Estimated by a model fitted to DFT

We ran ML-r2SCAN+rVV10 on a film of BaB₂Se₆ (001) on AlGaAs₂ (001) [zincblende (100)] and found that its separation work is 0.27 J/m².
We ran ML-r2SCAN+rVV10 on a film of In (110) on Nb₂AlC (101̄0) and found that its separation work is 1.83 J/m².
We ran ML-r2SCAN+rVV10 on a film of MnPt (101) on hexagonal Co (0001) and found that its separation work is 4.01 J/m².
We ran ML-r2SCAN+rVV10 on P3121 IrGe4(10-10) on P21/c Ba2TiO4(001) (remark: this method failed a lab check: work of separation) and found that its separation work is 1.13 J/m².
We ran ML-r2SCAN+rVV10 on a film of ZnSiN₂ (010) on MgPdF₆ (011̄2) and found that its separation work is 1.66 J/m².
We ran ML-r2SCAN+rVV10 on a film of Ti₂N (110) on NbRu (111) and found that its separation work is 4.74 J/m².
We ran ML-r2SCAN+rVV10 on a film of ZrSi₂ (021) on Ta (110) and found that its separation work is 3.86 J/m².
We ran ML-r2SCAN+rVV10 on a film of Zr₅Al₃C (101̄1) on FeAl₆ (001) and found that its separation work is 3.37 J/m².
When a film of Pt (110) on TiRe (111) is calculated with ML-r2SCAN+rVV10, the separation work is 6.31 J/m².
We ran ML-r2SCAN+rVV10 on a film of FeRh (110) on Pt₅Se₄ (001) and found that its separation work is 2.22 J/m².
When Pnma TiSi(110) on P4/nmm BiOI(001) is calculated with ML-r2SCAN+rVV10 (remark: this method failed a lab check: work of separation), the separation work is 0.52 J/m².
We ran ML-r2SCAN+rVV10 on a film of V₃Ge (110) on LiBr (110) (remark: this method failed a lab check: work of separation) and found that its separation work is 0.91 J/m².
We ran ML-r2SCAN+rVV10 on a film of cubic HfO₂ (110) on MgH₂ (110) and found that its separation work is 1.24 J/m².
When a film of ScAlO₃ (100) on SrGd₂O₄ (001) is calculated with ML-r2SCAN+rVV10, the separation work is 1.77 J/m².
When a film of Rb₂P₃ (111) on PbSe (110) is calculated with ML-r2SCAN+rVV10, the separation work is 0.56 J/m².
When a film of TiC (100) on RbLaSe₂ (101̄4) is calculated with ML-r2SCAN+rVV10 (remark: this method failed a lab check: work of separation), the separation work is 0.59 J/m².
When a film of ZnV₂O₆ (001) on TiO₂ (100) (P4₂/mnm) is calculated with ML-r2SCAN+rVV10, the separation work is 0.74 J/m².
We ran ML-r2SCAN+rVV10 on a film of Mo₂N (101) on CdZnTe₂ (100) [zincblende (110)] (remark: this method failed a lab check: work of separation) and found that its separation work is 2.25 J/m².
We ran ML-r2SCAN+rVV10 on a film of K₂S₃ (010) on LuNbO₄ (010) and found that its separation work is 0.61 J/m².
When a film of Re (0001) on rhombohedral Ga₂O₃ (011̄2) is calculated with ML-r2SCAN+rVV10 (remark: this method failed a lab check: work of separation), the separation work is 2.47 J/m².
We ran ML-r2SCAN+rVV10 on a film of LuMg (100) on Ba₃V₂O₈ (011̄5) (remark: this method failed a lab check: work of separation) and found that its separation work is 1.66 J/m².
We ran ML-r2SCAN+rVV10 on the Li (110)/orthorhombic perovskite-type LaInO₃ (010) interface (remark: this method failed a lab check: a work of adhesion's change between two substrates) and found that its ideal work of separation (W_sep) is 3.37 J/m².
We ran ML-r2SCAN+rVV10 on Cmcm Pd3Te2(021) on I4/mmm TiGa3(101) and found that its separation work is 2.45 J/m².
We ran ML-r2SCAN+rVV10 on a film of Cr₃C₂ (100) on AlInP₂ (112) [zincblende (110)] (remark: this method failed a lab check: work of separation) and found that its separation work is 2.87 J/m².
When a film of Ba₅Ta₄O₁₅ (0001) on BaZnO₂ (0001) is calculated with ML-r2SCAN+rVV10, the separation work is 1.22 J/m².
When a film of Cu₃Sn (100) on GeSe (100) is calculated with ML-r2SCAN+rVV10 (remark: this method failed a lab check: work of separation), the separation work is 0.69 J/m².
We ran ML-r2SCAN+rVV10 on a film of KO (010) on Ga₂AsP (100) [zincblende (110)] and found that its separation work is 0.47 J/m².
We ran ML-r2SCAN+rVV10 on Pnma Ru2Si(001) on Cmcm LaRh(010) and found that its separation work is 2.98 J/m².
We ran ML-r2SCAN+rVV10 on a film of Pt (111) on NaH (100) (remark: this method failed a lab check: work of separation) and found that its separation work is 1.78 J/m².
We ran ML-r2SCAN+rVV10 on a film of HfW₂ (110) on V₃Ge (110) and found that its separation work is 5.92 J/m².
When a film of ZnO (112̄0) on BaZnO₂ (0001) is calculated with ML-r2SCAN+rVV10, the separation work is 1.31 J/m².
When a film of Nb₃Au (110) on Sr₃P₂O₈ (011̄2) is calculated with ML-r2SCAN+rVV10 (remark: this method failed a lab check: work of separation), the separation work is 1.76 J/m².